Neural-network predictions (not first-principles results).

Fe2Ga3Al2Sc3F30 (P-1, no. 2) by ML-r2SCAN+U (remark: without LO-TO splitting) -> highest zone-center phonon frequency 715 cm⁻¹
TaTiGaO6 (P4_2nm, no. 102) by ML-HSE06 (remark: without LO-TO splitting) -> highest zone-center phonon frequency 861 cm⁻¹
ZrP (P2_13, no. 198) by ML-r²SCAN (remark: without LO-TO splitting) -> highest zone-center phonon frequency 350 cm⁻¹
CdBeO2 (P-421m) by ML-r²SCAN (remark: without LO-TO splitting) -> highest zone-center phonon frequency 777 cm⁻¹
Fe10Ca3BN5 (Pm, no. 6) by ML-r²SCAN (remark: without LO-TO splitting) -> highest zone-center phonon frequency 801 cm⁻¹
LaNaCs2Cl6 (I4/mmm, no. 139) by ML-r2SCAN+rVV10 (remark: without LO-TO splitting) -> highest zone-center phonon frequency 292 cm⁻¹
CaFe2O4-type Gd2BaO4 by ML-r²SCAN (remark: without LO-TO splitting) -> highest zone-center phonon frequency 561 cm⁻¹
Mo3As7 (Im-3m) by ML-r²SCAN (remark: without LO-TO splitting) -> highest zone-center phonon frequency 278 cm⁻¹
CuBO3 (R-3, no. 148) by ML-HSE06 (remark: without LO-TO splitting) -> highest zone-center phonon frequency 1166 cm⁻¹
As2Te2Se (R-3m, no. 166) by ML-r2SCAN+rVV10 (remark: without LO-TO splitting) -> highest zone-center phonon frequency 217 cm⁻¹
NdNaSe2 (R-3m, no. 166) by ML-r2SCAN+rVV10 (remark: without LO-TO splitting) -> highest zone-center phonon frequency 189 cm⁻¹
Ba2HfSe2S2 (Pc) by ML-r2SCAN+rVV10 (remark: without LO-TO splitting) -> highest zone-center phonon frequency 369 cm⁻¹
W3Cd2Zn4O12 (C2/c, no. 15) by ML-r²SCAN (remark: without LO-TO splitting) -> highest zone-center phonon frequency 819 cm⁻¹
RuNdO3 (Pnma, no. 62) by ML-r2SCAN+U (remark: without LO-TO splitting) -> highest zone-center phonon frequency 626 cm⁻¹
HfCr2Ag2S6 (P-31m, no. 162) by ML-r²SCAN (remark: without LO-TO splitting) -> highest zone-center phonon frequency 346 cm⁻¹
MgSiP2 (I-42d) by ML-r²SCAN (remark: without LO-TO splitting) -> highest zone-center phonon frequency 482 cm⁻¹